Machine-learning estimates, not calculations

Crystal & Case & Theory & Result \\
\hline
4H-carborundum & complex of arsenic replacing carbon and the carbon self-interstitial & ML-HSE & pairing energy (As$_\text{C}^{1+}$ + C$_\text{i}^{2+}$ -> (As$_\text{C}$–C$_\text{i}$)$^{3+}$, isolated defects minus complex) -0.77 eV \\
hexagonal lanthanum sesquioxide & complex of arsenic replacing oxygen and a missing lanthanum atom & ML-HSE & pairing energy (neutral pair from neutral constituents, isolated defects minus complex) 6.15 eV \\